Predictions of a model fitted to DFT for materials that may not exist (not calculations).

Crystal  Space group  System  Method  Remark  Result
Be2 In1 Te4 Tl1  #31  Al dopant on a Be site  an ML model of the study of a defect (r2SCAN, against HSE06's band edges)  further charges may be stable  E_f(defect) at EF = (EV + EC)/2 for the most favorable chemical potentials 0.46 eV
Bi1 Gd1 Te3  #11  Gd self-interstitial, at the chemical potential limit most favorable to the defect  ML-r2SCAN+rVV10 with HSE06 band edges  further charges may be stable  formation energy with the Fermi level at midgap 1.56 eV
Al1 N1  #186  H interstitial defect, at the chemical potential limit most favorable to the defect  ML-r2SCAN with HSE06 band edges  further charges may be stable  formation energy with the Fermi level at midgap 2.53 eV
Ca4SnP4  P42/nmc  Ca on Sn's site, in the growth that favours it most  ML-r2SCAN with HSE06 band edges  further charges may be stable  formation energy with the Fermi level at midgap 2.49 eV